Estimates for ideal, clean interfaces

At the ML-r2SCAN+rVV10 level, a rhombohedral Ti2O3(0001)/cubic LaH2(111) junction shows an ideal work of separation (W_sep) of 1.64 J m⁻².
At the ML-r2SCAN+rVV10 level, a tetragonal W5Si3(110)/cubic Li2S(110) junction (remark: this method failed a lab check: work of separation) shows an ideal work of separation (W_sep) of 1.14 J m⁻².
According to ML-r2SCAN+rVV10, Fm-3m Al(110) on Aea2 Si2CN4(100) (remark: this method failed a lab check: work of separation) has an ideal work of separation (W_sep) of 1.37 J m⁻².
According to ML-r2SCAN+rVV10, an α-W(110)/cubic ZrO2(111) junction (remark: this method failed a lab check: work of separation) has an ideal work of separation (W_sep) of 1.77 J m⁻².
According to ML-r2SCAN+rVV10, P-3m1 ThCu2P2(10-11) on P-3m1 MgCl2(0001) has an ideal work of separation (W_sep) of 0.28 J m⁻².
At the ML-r2SCAN+rVV10 level, P63/mmc Ti(0001) on Pnnm In4Te3(010) (remark: this method failed a lab check: work of separation) shows an ideal work of separation (W_sep) of 1.76 J m⁻².
According to ML-r2SCAN+rVV10, a cubic LaRh2(111)/rhombohedral La4Ti3O12(01-12) junction (remark: this method failed a lab check: work of separation) has an ideal work of separation (W_sep) of 2.35 J m⁻².
At the ML-r2SCAN+rVV10 level, a cubic LaPb3(111)/FeB-type ZrGe(001) junction shows an ideal work of separation (W_sep) of 1.56 J m⁻².
According to ML-r2SCAN+rVV10, a cubic ZrIr3(110)/cubic BAs(110) junction (remark: this method failed a lab check: work of separation) has an ideal work of separation (W_sep) of 4.06 J m⁻².
According to ML-r2SCAN+rVV10, a fcc Pt(100)/rock-salt KF(100) junction (remark: this method failed a lab check: work of separation) has an ideal work of separation (W_sep) of 0.4 J m⁻².
At the ML-r2SCAN+rVV10 level, a TaN(10-10) (P-6m2)/hexagonal MoS2(0001) junction (remark: this method failed a lab check: work of separation) shows an ideal work of separation (W_sep) of 0.46 J m⁻².
At the ML-r2SCAN+rVV10 level, a film of Pt3Sn(111) on N-terminated Ta2N(0001) (remark: this method has passed no lab check, and failed one on pairs that react) shows a separation work of 2.32 J m⁻².
According to ML-r2SCAN+rVV10, an orthorhombic NiGe(101)/fcc Pt(111) junction has an ideal work of separation (W_sep) of 3.74 J m⁻².
According to ML-r2SCAN+rVV10, a cubic PtAl(110)/CsCl-type ThTe(110) junction has an ideal work of separation (W_sep) of 2.83 J m⁻².
According to ML-r2SCAN+rVV10, Ce(111) on Nb2C(0001) (anti-CdI2 structure) (remark: this method has passed no lab check, and failed one on pairs that react) has a separation work of 3.35 J m⁻².
According to ML-r2SCAN+rVV10, a cubic HoTl(110)/orthorhombic ZrGe2(001) junction has an ideal work of separation (W_sep) of 2.13 J m⁻².